# Learned estimates of DFT results for known or invented materials

When WFeSi (Pnma) is calculated with ML-DFT (r2SCAN), the plasma energy ħω_p is 2.1 eV.

When Ag2Zn3Ga8 (Cmmm, #65) is calculated with ML-DFT (r2SCAN), the plasma energy ħω_p is 6.6 eV.

When Eu2Co12P7 (P-6, #174) is calculated with ML-DFT (r2SCAN), the plasma energy ħω_p is 1.4 eV.

When Ti12AlGaPd10 (Imm2, #44) is calculated with ML-DFT (r2SCAN), the plasma energy ħω_p is 2.6 eV.

We ran ML-DFT (r2SCAN) on Cu3Tl (Pbcm) and found that its plasma energy ħω_p is 6.1 eV.

We ran ML-DFT (r2SCAN) on RhCu4Pt (C2/m, #12) and found that its plasma energy ħω_p is 5.1 eV.

When V2Pd9Zn (P4/mmm, #123) is calculated with ML-DFT (r2SCAN), the plasma energy ħω_p is 3.0 eV.

We ran ML-DFT (r2SCAN) on Pt15Si4 (P2_1, #4) and found that its plasma energy ħω_p is 2.7 eV.

When YNi2Zn2N (I4/mmm, #139) is calculated with ML-r2SCAN, from the Fermi surface, the average unscreened plasma frequency is 4.1 eV.

We ran ML-r2SCAN+rVV10, from the Fermi surface on ScHfFe2Al4 (Pm, #6) and found that its average unscreened plasma frequency is 2.2 eV.

When ZrSc2V6O2 (I-4, #82) is calculated with ML-DFT (r2SCAN), the plasma energy ħω_p is 1.7 eV.

When HfTaC (Pnma, #62) is calculated with ML-DFT (r2SCAN), the plasma energy ħω_p is 3.7 eV.

When Ca2MgAu3Ga4 (Fmmm, #69) is calculated with ML-DFT (r2SCAN), the plasma energy ħω_p is 5.2 eV.

We ran ML-DFT (r2SCAN) on Y8Al4H11 (P-42m, #111) and found that its plasma energy ħω_p is 2.1 eV.

We ran ML-DFT (r2SCAN) on Zn2In3Fe3Au3 (Cmcm, #63) and found that its plasma energy ħω_p is 3.8 eV.

We ran ML-DFT (r2SCAN) on AuCr5 (P-3m1, #164) and found that its plasma energy ħω_p is 2.5 eV.

We ran ML-DFT (r2SCAN) on Y18ScGa6Ir3 (I4/mcm) and found that its plasma energy ħω_p is 1.4 eV.

We ran ML-r2SCAN+rVV10 on K3Mg2AgSb8Rh7 (Pc, #7) and found that its plasma energy ħω_p is 2.8 eV.

We ran ML-DFT (r2SCAN) on Zr2Co2In (Pc) and found that its plasma energy ħω_p is 2.0 eV.

We ran ML-DFT (r2SCAN) on Ca8Cu12Si4Sb3Pd6 (P3m1, #156) and found that its plasma energy ħω_p is 3.3 eV.

When La2W4Zn5 (Fmmm, #69) is calculated with ML-DFT (r2SCAN), the plasma energy ħω_p is 3.0 eV.

When La12ZnSn3 (P4/mmm, #123) is calculated with ML-DFT (r2SCAN), the plasma energy ħω_p is 3.2 eV.

We ran ML-DFT (r2SCAN) on AmHf3Zr6ClO2 (P4mm, #99) and found that its plasma energy ħω_p is 2.6 eV.

When WCo3Zn2 (Fddd) is calculated with ML-DFT (r2SCAN), the plasma energy ħω_p is 2.5 eV.

We ran ML-DFT (r2SCAN) on Ca2Pt3Pd4Ge (P-4m2, #115) and found that its plasma energy ħω_p is 3.4 eV.

When Pd3RhB2 (P-3m1, #164) is calculated with ML-DFT (r2SCAN), the plasma energy ħω_p is 4.7 eV.

When Sc4NiCu2Ga (R-3m, #166) is calculated with ML-DFT (r2SCAN), the plasma energy ħω_p is 4.2 eV.

We ran ML-r2SCAN+rVV10 on LuPt2Cu3 (F-43m) and found that its plasma energy ħω_p is 4.1 eV.

When ScGeSb2 (Pm, #6) is calculated with ML-DFT (r2SCAN), the plasma energy ħω_p is 3.7 eV.

When Ag4AlZnC2 (P-6m2, #187) is calculated with ML-DFT (r2SCAN), the plasma energy ħω_p is 5.4 eV.

When Zr4Co3Ni (Pmm2, #25) is calculated with ML-DFT (r2SCAN), the plasma energy ħω_p is 2.6 eV.

When Zr3NiN (Cmcm) is calculated with ML-DFT (r2SCAN), the plasma energy ħω_p is 3.2 eV.